Approximate values: calculated results with some random noise added.

Approximate r2SCAN meta-GGA puts the charge-state transition level (2+/0) referenced to the VBM for the Si–H complex (Si_Ga–Hᵢ) in wurtzite GaN (P6₃mc) at about 1.8 eV.
The approximate r2SCAN+rVV10 with HSE06 band edges value of the valence band offset Ev(SnS) − Ev(HfSSe) for 1L-HfSSe/1L-SnS (remark: this method failed a lab check: barrier for holes) is about 0.47 eV.
Approximate r2SCAN meta-GGA puts the three-dimensional migration energy for Ta-vacancy-assisted migration of Ta-site Ru in rock-salt TaC (Fm3̄m) (remark: The lowest form has the vacancy as far from the guest as the definition allows, so they may repel, and be kept together only by the definition) at 4.7 eV.
For crystalline Nb3TaN4 on amorphous HfO2 with 2 O/nm² between them (remark: a learned potential made the glass), we find the approximate r2SCAN meta-GGA ideal work of separation with unrelaxed surfaces to be 3.68 J/m².
